These calculated values have been blurred a little, so none is exact

Formula & Symmetry & System & Functional & Remark & Result \\
\hline
h-BN & P63/mmc & C on N's site next to C on N's site & approximate HSE & - & E$_{bind}$ (positive means attraction) for neutral pair from neutral constituents -0.35 eV \\
monoclinic Ga$_2$O$_3$ & - & (Zn$_{Ga}$–C$_{O}$) defect complex & approximate HSE & - & E$_{bind}$ (positive means attraction) for (C$_{O}$–Zn$_{Ga}$)$^{1-}$ formed from C$_{O}^{0}$ + Zn$_{Ga}^{1-}$ -0.44 eV \\
α-quartz O$_2$Si & - & interstitial phosphorus (P$_{i}$) diffusion, q=+1 & approximate r²SCAN & The lowest form's or the saddle's largest moves, in the smaller cell and then in HSE06, add up to over 0.8 Å, so HSE06's value is less sure & migration barrier E$_m$ in the [0 0 1] direction 1.03 eV \\
monoclinic HfO$_2$ & - & interstitial nickel (Ni$_{i}$) diffusion, q=+2 & approximate r²SCAN & At the highest saddle the closed shell isn't the lowest electronic state; If the spin changes on the way, to 2 unpaired electrons, the barrier in r2SCAN could be as low as 3.27 eV; If the spin changes on the way, to 2 unpaired electrons, the barrier in HSE06 could be as low as 3.10 eV & 2D migration barrier in the (1 0 0) plane 4.53 eV \\
monoclinic O$_2$Zr & - & (N$_{O}$–Ga$_{Zr}$) defect complex & approximate HSE & Ga_Zr–N_O(+6) may not be converged & (6+/4+) transition level above the valence band -0.17 eV \\
bixbyite O$_3$Y$_2$ & - & interstitial zinc (Zn$_{i}$) diffusion, q=0 & approximate r²SCAN & In r2SCAN a form with the displaced host atom further from the guest, or the host further rearranged, lies up to 0.4 eV below the lowest compact form & energy barrier for three-dimensional migration 0.06 eV \\
4H-CSi & P6$_3$mc, #186 & (C$_{i}$–Si$_{C}$) defect complex & approximate HSE & Si_C–C_i(+2) has rearranged away from the named sites & E$_{bind}$ (positive means attraction) for (Si$_{C}$–C$_{i}$)$^{2+}$ formed from Si$_{C}^{0}$ + C$_{i}^{2+}$ 3.21 eV \\
α-Al$_2$O$_3$ & - & (V$_{O}$–C$_{Al}$) defect complex & approximate HSE & a lower state of C_Al–v_O(+4) may be missing; C_Al–v_O(+4) may not be converged; C_Al–v_O(+3) may not be converged; C_Al–v_O can rearrange into a lower defect & (4+/3+) transition level above the valence band 0.16 eV \\